Neural-network predictions for materials that may not exist:

formula	space group	system	method	remark	result
TiPd6Mg5	Immm	-	ML-r2SCAN	-	predicted band gap 0.00 eV
MgFe3Al2	P4mm	-	ML-r2SCAN, from the Fermi surface	-	mean intraband plasma frequency 4.43 eV
CoSi2(111)–ML GeS interface	-	-	ML-r2SCAN+rVV10 with HSE06 band edges	this method failed a lab check	n-type barrier height 1.29 eV
AlV2Ni3RuO10	P2/c	(010) surface	ML-r2SCAN+U	-	ionization potential 4.99 eV
CaSr2AlO4F	I4/mcm	Ca vacancy, in the growth that favours it most	ML-r2SCAN with HSE06 band edges	further charges may be stable	defect formation energy at mid-gap -0.71 eV
MgAgP	Pnma	Mg on Ag's site	ML-r2SCAN with HSE06 band edges	further charges may be stable	ε(0/+) − Ev 0.51 eV
Fr2HfTe3O12	R-3m	-	ML-r2SCAN	-	electron effective mass m* 0.41 mₑ
Pb–Ag glass (93 at.% Pb and 7 at.% Ag)	-	-	ML-r2SCAN+rVV10	a learned potential made the glass	density 8.00 g/cc